# Estimates from a network trained on simulations (not simulated directly)

formula  space group  system  method  remark  result
LiPdPb4  No. 140  Li interstitial migration, path: the easiest  ML-r2SCAN on a learned potential's paths  -  migration energy barrier 0.15 eV
P42/mnm GeO2(110) on Fd-3m Y2Ti2O7(110)  -  -  ML-r2SCAN+rVV10  this method failed a lab check  interfacial work of separation 1.13 J/m²
Li2HgMnS4  No. 2  300 K  ML-r2SCAN meta-GGA  -  isotopically pure lattice thermal conductivity 1.74 W/m·K
Hf4TaC4  I4/m  (001) surface  ML-r2SCAN meta-GGA  -  work function Φ 3.60 eV
K4ZrMo4O16  No. 88  -  ML-r2SCAN meta-GGA  -  effective mass of holes 17.0 m₀
Pd6Sn5  No. 11  V_Pd^0, Pd-rich conditions  ML-r2SCAN meta-GGA  -  E_f 1.08 eV
TbTiIr  No. 139  (001) face  ML-r2SCAN+rVV10  -  work function Φ 2.79 eV
Lu2Mg3O6  No. 70  -  ML-r2SCAN meta-GGA  -  direction-averaged coefficient of linear thermal expansion (CLTE) at 300 K 10.4 ppm/°C
amorphous Si0.6Ge0.4O2  -  -  ML-r2SCAN with HSE06's shift  a learned potential made the glass; this method failed a lab check  estimated E_Tauc 5.78 eV
K2SnP2S6  No. 147  -  ML-HSE06+D3  -  estimated band gap Eg 1.93 eV
Lu2AlSi2  No. 71  (103) face  ML-r2SCAN meta-GGA  -  adsorption energy of CO calculated with the r²SCAN functional -1.42 eV
MnCrVO6  No. 102  300 K  ML-r2SCAN+U  -  isotopically pure lattice thermal conductivity 16.6 W/m·K